These calculated values have been blurred a little, so none is exact.

Evaluating the interface segregation energy with respect to a bulk-like site in GaAs for Se in place of As at the interface of Al0.25Ga0.75As on GaAs(001) (1.56×10¹⁴ per cm²) with approximate r2SCAN meta-GGA gives about 0.0 eV.
In the approximate r2SCAN+rVV10 with HSE06 band edges description of the 2D heterostructure WSTe/ZrS2 (remark: unreliable, as it has next to no gap; this method failed a lab check: barrier for holes), the ΔEv (bottom layer relative to the top layer) is -1.80 eV.
Entry for the vacancy-Ge pair (Vac_Si–Ge_Si) in beta-N4Si3 (remark: Ge_Si–v_Si(-4) may not be converged; Ge_Si–v_Si can rearrange into a lower defect): approximate PBE0 (-2/-4) transition level above the valence band = about 3.91 eV.
For Imm2 Cu2GeTe3(010) on Fd-3m MgCu2(110), approximate r2SCAN+rVV10 gives the W_sep as about 1.5 J/m^2.
For the pairing energy for Fermi energy at the conduction band edge (isolated defects minus complex) of C on N's site next to interstitial H in h-BN (P63/mmc) (remark: C_N–H_i(-2) is lower with its parts further apart), approximate HSE06 hybrid DFT yields about -0.5 eV.
Approximate HSE06 hybrid DFT | the vacancy-Cd pair (Vac_In–Cd_In) in InP (remark: Cd_In–v_In(0) can rearrange into a lower defect; the host may rearrange around Cd_In–v_In(0); Cd_In–v_In can rearrange into a lower defect; v_In(0) can rearrange into a lower defect; the host may rearrange around v_In(0); v_In can rearrange into a lower defect) | pairing energy for neutral defects (isolated defects minus complex) | 1.60 eV
The approximate r2SCAN meta-GGA data give the 3D migration barrier for O diffusing interstitially in AlAs (q = -2) as about 2.18 eV.
If you need the minimum segregation energy for Ga solute in Al at 450 K, approximate r2SCAN meta-GGA gives -0.33 eV.
In this work, the ΔEc (film relative to the substrate) for the ferroelectric orthorhombic HfO2(100)/Fe2O3(10-11) heterointerface at the approximate r2SCAN+rVV10 with HSE06 band edges level is 2.22 eV.
The approximate r2SCAN (VASP, unrelaxed, k points: 2) electron SBH shift for substitutional Ga on Ge site 4 of plane 4, with 2 Ge and 2 Si nearest neighbors, in sample 1 of an amorphous Ti0.50(Si,Ge)0.50 contact to Si0.5Ge0.5 is 0.97 eV.
Our approximate HSE06 hybrid DFT estimate of the (+1/-1) transition level above the valence band for the Ti-Ge pair (Ti_Al–Ge_Al) in AlN is about 4.05 eV.
Applied to the vacancy-C pair (Vac_P–C_P) in InP, approximate HSE06 hybrid DFT gives the (+2/0) transition level above the valence band as 0.95 eV.
This section concerns the vacancy-In pair (Vac_O–In_Zn) in OZn, whose pairing energy for (In_Zn-Vac_O)⁺³ from In_Zn⁺¹ + Vac_O⁺² (isolated defects minus complex) in approximate r2SCAN meta-GGA is about -1.2 eV.
For the pairing energy for neutral defects (isolated defects minus complex) of the H-P pair (H_i–P_C) in 4H-CSi (P63mc, no. 186), approximate HSE06 hybrid DFT yields 2.91 eV.
Approximate r2SCAN with HSE06 band edges EF − Ev at the interface for the Ta5B6/GaSb(110) interface (remark: this method failed its lab check): 0.2 eV.
The approximate r2SCAN+rVV10 with HSE06 band edges functional places the ΔEc (film relative to the substrate) for the triclinic HfZrO4(001) [baddeleyite (001)]/TlAgTe(100) heterointerface at about 1.6 eV.
